Estimated by a model fitted to DFT

Task: estimate the surrogate r2SCAN+rVV10 result for a TaGe₂(0001) [P6₂22]/LiPd(101̄0) [P6̄m2] junction.
Answer: work of separation 3.12 J/m²

Q: What does surrogate r2SCAN+rVV10 give for Fd-3m YIr2(111) on C2/m Ga4GeO8(20-1) (remark: this method failed a lab check: work of separation)?
A: The work of separation is 1.49 J/m².

Task: estimate the surrogate r2SCAN+rVV10 result for a CuS(0001) [P6₃/mmc]/ZrN(100) [Fm3̄m] junction.
Answer: work of separation 2.22 J/m²

Task: estimate the surrogate r2SCAN+rVV10 result for a Zr₅Te₆(112̄0) [P3̄m1]/ZnSe(110) [F4̄3m] junction (remark: this method failed a lab check: work of separation).
Answer: work of separation 0.74 J/m²

Task: estimate the surrogate r2SCAN+rVV10 result for an YPt₃(100) [Pm3̄m]/PdP₂O₆(010) [Pmna] junction (remark: this method failed a lab check: work of separation).
Answer: work of separation 1.45 J/m²

Q: What does surrogate r2SCAN+rVV10 give for a NiB(010) [Cmcm]/CsHgF₃(110) [Pm3̄m] junction (remark: this method failed a lab check: work of separation)?
A: The work of separation is 1.06 J/m².

Q: What does surrogate r2SCAN+rVV10 give for a Pd₃Te₂(110) [Cmcm]/B₆As(011̄2) [R3̄m] junction (remark: this method failed a lab check: work of separation)?
A: The work of separation is 2.14 J/m².

Task: estimate the surrogate r2SCAN+rVV10 result for a NbN(101̄0) [P6̄m2]/CoGa(111) [Pm3̄m] junction.
Answer: work of separation 2.96 J/m²

Task: estimate the surrogate r2SCAN+rVV10 result for a Zr(101̄1) [P6₃/mmc]/PtGeSe(010) [Pca2₁] junction (remark: this method failed a lab check: work of separation).
Answer: work of separation 2.99 J/m²

Q: What does surrogate r2SCAN+rVV10 give for a PtIn₂(110) [Fm3̄m]/FePt(001) [P4/mmm] junction?
A: The work of separation is 2.97 J/m².

Q: What does surrogate r2SCAN+rVV10 give for a TiSi(001) [Pnma]/Li₃N(101̄0) [P6/mmm] junction (remark: this method failed a lab check: work of separation)?
A: The work of separation is 1.83 J/m².

Task: estimate the surrogate r2SCAN+rVV10 result for an InAs(111)A [F4̄3m]/ZnTe(111)A [F4̄3m] junction.
Answer: work of separation 0.99 J/m²

Task: estimate the surrogate r2SCAN+rVV10 result for a Cr(111) [Im3̄m]/Cs(111) [Im3̄m] junction.
Answer: work of separation 0.57 J/m²

Q: What does surrogate r2SCAN+rVV10 give for a LaSe(100) [Fm3̄m]/CuAl₂(211) [I4/mcm] junction?
A: The work of separation is 1.47 J/m².

Q: What does surrogate r2SCAN+rVV10 give for a HfH₂(101) [I4/mmm]/Cu₃Al(001) [Pmmn] junction?
A: The work of separation is 2.46 J/m².

Task: estimate the surrogate r2SCAN+rVV10 result for R-3c FeBO3(10-11) on Pnma SrCaSi(100).
Answer: work of separation 2.15 J/m²

Q: What does surrogate r2SCAN+rVV10 give for a Cu₆Sn₅(110) [C2/c]/Ta(100) [Im3̄m] junction?
A: The work of separation is 3.6 J/m².

Task: estimate the surrogate r2SCAN+rVV10 result for Pnma TiB(001) on Cmcm LaRh(010).
Answer: work of separation 2.32 J/m²

Task: estimate the surrogate r2SCAN+rVV10 result for a HoRh(111) [Pm3̄m]/Cs₂PtCl₆(111) [Fm3̄m] junction (remark: this method failed a lab check: work of separation).
Answer: work of separation 1.44 J/m²

Q: What does surrogate r2SCAN+rVV10 give for Cu(111)/BaF₂(111) (remark: this method failed a lab check: a work of adhesion's change between two substrates)?
A: The work of separation is 0.46 J/m².

Q: What does surrogate r2SCAN+rVV10 give for Fm-3m YSe(100) on F-43m NbFeSb(110) (remark: this method failed a lab check: work of separation)?
A: The work of separation is 1.85 J/m².

Q: What does surrogate r2SCAN+rVV10 give for Ga(010) on Ti-ended Ti3SiC2(0001) (312 MAX structure) (remark: this method has passed no lab check, and failed one on pairs that react)?
A: The work of separation is 3.68 J/m².

Task: estimate the surrogate r2SCAN+rVV10 result for P63/mmc Tm(0001) on C2/m Nb2Se(001).
Answer: work of separation 2.43 J/m²

Task: estimate the surrogate r2SCAN+rVV10 result for a Ni₃Se₂(011̄2) [R32]/LaAlO₃(101̄4) [R3̄c] junction (remark: this method failed a lab check: work of separation).
Answer: work of separation 0.86 J/m²

Q: What does surrogate r2SCAN+rVV10 give for Fm-3m PbS(111) on Fm-3m CaSe(100)?
A: The work of separation is 0.3 J/m².

Q: What does surrogate r2SCAN+rVV10 give for a Fe₄N(100) [Pm3̄m]/ZrNi₃(101̄1) [P6₃/mmc] junction?
A: The work of separation is 5.23 J/m².

Q: What does surrogate r2SCAN+rVV10 give for a TiC(100) [Fm3̄m]/ScNi₂(100) [Fd3̄m] junction?
A: The work of separation is 3.1 J/m².

Task: estimate the surrogate r2SCAN+rVV10 result for a Li(110) [Im3̄m]/BaMg₂As₂(0001) [P3̄m1] junction (remark: this method failed a lab check: work of separation).
Answer: work of separation 0.96 J/m²

Task: estimate the surrogate r2SCAN+rVV10 result for a LaMg₃(110) [Fm3̄m]/CdSe(110) [F4̄3m] junction (remark: this method failed a lab check: work of separation).
Answer: work of separation 1.37 J/m²

Task: estimate the surrogate r2SCAN+rVV10 result for a TiAl(001) [P4/mmm]/Cu₂ZnSnS₄(001) [I4̄] junction (remark: this method failed a lab check: work of separation).
Answer: work of separation 3.97 J/m²

Task: estimate the surrogate r2SCAN+rVV10 result for a Ba₃SnO(111) [Pm3̄m]/Al(100) [Fm3̄m] junction.
Answer: work of separation 1.44 J/m²

Task: estimate the surrogate r2SCAN+rVV10 result for a Na(110) [Im3̄m]/LaCuOSe(102) [P4/nmm] junction (remark: this method failed a lab check: work of separation).
Answer: work of separation 0.61 J/m²